amorphous Co60Cr18Zr22 by ML-DFT-r2SCAN (remark: a learned potential made the glass; the modulus is about 15% above a fully relaxed glass's) -> E 120 GPa
SiGe₃ covered by a-Hf₂N₃ by ML-r2SCAN with hybrid band edges (remark: a learned potential made the glass; this method failed a lab check) -> conduction band discontinuity ΔE_c (positive if higher in Hf₂N₃) 0.9 eV
Cr₃Co₆P₃Cl₃O₂₀ (space group P1), (001) surface plane, from the bulk band edges by ML-r2SCAN+U -> VBM depth below vacuum 6.8 eV
Ni₇AlP₂ (space group I4/mmm) by ML-DFT-r2SCAN -> Drude plasma energy ħΩ_p 3.9 eV
β-AlIn₀.₂₅Ga₀.₇₅O₃/β-Al₀.₅In₀.₅GaO₃ heterostructure, pseudomorphic on β-Al₀.₅Ga₁.₅O₃(2̄01) by an ML model of a dielectric-dependent hybrid with spin–orbit coupling (remark: this method failed a lab check) -> valence band discontinuity ΔE_v (positive if higher in β-AlIn₀.₂₅Ga₀.₇₅O₃) -0.5 eV
RbTl2CaCl5 (space group Immm) by ML-r2SCAN+rVV10 -> CBM effective mass 0.7 m₀
Sr₃Mg₂As₄ (space group C2/m) by ML-r2SCAN+rVV10 -> Drude plasma energy ħΩ_p 0.8 eV
Tl₂Pb(SeO₄)₂ (space group C2), (101̄) surface plane by ML-r2SCAN+rVV10 -> VBM depth below vacuum 6.7 eV